ML-r²SCAN+rVV10 predicts that amorphous SnO₂-In₂O₃-Ga₂O₃ (molar ratio 64.9:29.1:6.1) (remark: a learned potential made the glass) has an E_form of -1.79 eV/atom.

ML-r²SCAN+rVV10 gives a Zn(10-10) contact to single-layer ZrSe₂ an energy per unit area to separate the interface into unrelaxed slabs of 0.49 J m-2.

ML-r²SCAN gives amorphous ZnO–Ta₂O₅–WO₃ (66.7 mol% ZnO, 13 mol% Ta₂O₅, 20.3 mol% WO₃) (remark: a learned potential made the glass) an ε(0) of 14.6.

ML-r²SCAN+rVV10 predicts that amorphous Hf₀.₆₁Al₀.₃Zr₀.₀₉O₁.₃₇N₀.₃₂ (remark: a learned potential made the glass) has an E_form of -3.17 eV/atom.

ML-HSE06 + spin-orbit coupling gives Al0.625Ga0.375Sb/Al0.5Ga0.5As0.6875Sb0.3125 on GaSb(001) (remark: this method failed a lab check) a conduction-band offset (Al₀.₅Ga₀.₅As₀.₆₈₇₅Sb₀.₃₁₂₅ minus Al₀.₆₂₅Ga₀.₃₇₅Sb) of -0.55 eV.

ML-r²SCAN+rVV10 predicts that Sr₂SnSeO₃ (Ama2, #40) has an electron effective mass m* of 0.36 m_0.

ML-r²SCAN gives BiPTe (P2₁/c, #14) a hole effective mass mh* of 0.42 m_0.

ML-HSE06 + spin-orbit coupling gives GaAs0.75P0.25/AlAs0.875P0.125 on ZnSe(001) (remark: this method failed a lab check) a valence-band offset (GaAs₀.₇₅P₀.₂₅ minus AlAs₀.₈₇₅P₀.₁₂₅) of 0.56 eV.